ML-r²SCAN+rVV10 predicts that neutral V_{Se} in MgAs2Se4 (C2/m, no. 12) (in the selenium-rich limit) has a formation energy of 1.44 eV.

ML-r²SCAN+rVV10 predicts that neutral V_{Ag} in Ag2CoBS4 (I-4, no. 82) (in the silver-rich limit) has a formation energy of 0.73 eV.

ML-r²SCAN gives a neutral Ba vacancy in BaPt3Ca2 (P6/mmm) (Ba-rich) a formation energy of 2.80 eV.

ML-r²SCAN gives a neutral Sn vacancy in BaSn(VO4)2 (C2/m) (Sn-rich) a formation energy of 10.78 eV.

ML-r²SCAN+rVV10 predicts that neutral V_{Al} in LiAl2O2N (Cmc2_1, no. 36) (in the aluminum-rich limit) has a formation energy of 10.62 eV.

ML-r²SCAN predicts that neutral V_{O} in C8H5CoKO5 (C2/c, no. 15) (in the oxygen-rich limit) has a formation energy of 4.34 eV.

ML-r²SCAN+U gives neutral V_{U} in Na2SrUF8 (P-1, no. 2) (in the uranium-rich limit) a formation energy of 12.33 eV.

ML-r²SCAN gives neutral V_{Mg} in La3Mg4Zr9N4 (R-3m, no. 166) (in the magnesium-rich limit) a formation energy of 1.61 eV.